Estimated by a model fitted to DFT

compound; space group; case; theory; remark; result
HfO2; Pca21; H interstitial and a single Ca atom replacing Hf on neighbouring sites; surrogate HSE06; -; binding energy (positive if they attract) (Ca_Hf(-2) + H_i(+1) → Ca_Hf–H_i(-1)) 0.65 eV
3C-SiC; -; interstitial H atom next to an interstitial Cl atom; ML-estimated HSE06; -; charge-conserving binding energy for Cl_i(+1) + H_i(+1) → Cl_i–H_i(+2) 0.19 eV
bulk 2H-WSe2; -; iron substituting for tungsten paired with substitutional lutetium on the tungsten sublattice; estimated HSE06; -; pair binding energy at total charge -1 0.17 eV
Hf0.5Zr0.5O2 in hafnia's polar orthorhombic form, with Hf and Zr in alternate (001) planes; -; Si_Hf substitutional defect directly beside Ge at a site normally held by Zr; ML-HSE06; -; binding energy associated with Ge_Zr(+1) + Si_Hf(+1) → Ge_Zr–Si_Hf(+2) 0.36 eV
In2O3; Ia-3; vacancy-mediated phosphorus diffusion, bixbyite, on O's site, paired with a vacancy of O, charge +1; estimated HSE06; -; energy barrier for diffusion (excluding formation) 2.13 eV
LiTaO3; R3c; Y migration by the interstitial mechanism, rhombohedral, charge +3; surrogate HSE06; -; hopping barrier for long-range diffusion 2.79 eV
MgO; Fm-3m; migration of interstitial germanium, rock-salt, charge +4; estimated r2SCAN; -; activation energy for migration 2.68 eV
cubic GaAs; -; Se on As's site next to interstitial N; ML-estimated HSE06; -; E_B (neutral) 1.33 eV
zinc-blende ZnS; F-43m; one C atom in place of a host S atom next to Si at a site normally held by Zn; surrogate HSE06; shallow levels aren't counted; ε(0/-2) above the valence band maximum 3.35 eV
wurtzite AlN; P63mc; Sn on Al's site next to Y on Al's site; estimated HSE06; -; neutral-state association energy 0.18 eV
InGaZnO4; P2/m; one Sr atom in place of a host Ga atom immediately neighbouring one Al atom in place of a host In atom, an ordered alloy; ML-HSE06; -; binding energy of the -1 complex 0.27 eV
wurtzite ZnO; P63mc; magnesium atom occupying a zinc site next to a fluorine atom at an interstitial site; ML-HSE06; shallow levels aren't counted; transition level for 0/-1 relative to the VBM 0.61 eV
hexagonal La2O3; -; +1 state of mobile interstitial Pt; ML-estimated HSE06; -; migration energy 1.26 eV
anatase TiO2; I41/amd; Te_O-F_i complex; ML-HSE06; shallow levels aren't counted; transition level above valence band (+5/+3) 1.55 eV
alpha-quartz SiO2; P3221; Be interstitial and Be at an interstitial site on neighbouring sites; surrogate HSE06; -; neutral complex dissociation energy 0.59 eV
orthorhombic Si2N2O; -; nearest-neighbor pair of copper at a silicon site and substitutional barium on the silicon sublattice; ML-HSE06; shallow levels aren't counted; -4/-5 level, VBM-referenced 4.56 eV
beta-Si3N4; -; As on N's site next to Mg on Si's site; ML-HSE06; -; complex binding energy for total charge +1 3.69 eV
β-Ga2O3; -; 1NN complex of Hf occupying one Ga site with Sb substituting for Ga; surrogate HSE06; -; pair binding energy (Hf_Ga(+1) + Sb_Ga(0) → Hf_Ga–Sb_Ga(+1)) 0.16 eV
zinc-blende CdTe; -; complex of substitutional Li on the Cd site and one Fe atom in an interstitial position at nearest-neighbour separation; estimated HSE06; -; binding energy at E_F = the conduction band's bottom 0.14 eV
bulk 2H-WS2; -; W_S substitution next to a tungsten vacancy; estimated HSE06; -; charge-conserving binding energy for W_S(0) + v_W(0) → W_S–v_W(0) 1.56 eV
silicon; -; Mg on Si moving with a neighbouring V_Si carrying total charge -4; ML-predicted HSE06; -; migration barrier 2.08 eV
wurtzite GaN; -; F_N-Ga_i pair; estimated HSE06; shallow levels aren't counted; thermodynamic 0/-1 level above the valence band 3.1 eV
diamond-cubic Ge; Fd-3m; nearest-neighbor pair of Te in place of one Ge atom and an Al atom occupying a Ge site; estimated HSE06; -; binding energy for all-neutral constituents 1.59 eV
cubic Y2O3; Ia-3; N on O's site next to N on O's site; ML-HSE06; shallow levels aren't counted; transition level above valence band (+2/+1) 2.39 eV